Neural-network predictions for real and hypothetical materials.

formula; symmetry; case; theory; work function [eV]
YPd2In; I4/mmm; (101) surface; ML-r2SCAN; 4.13
Ti3Zn2Sn; Cmmm; (010) surface; ML-r2SCAN; 4.19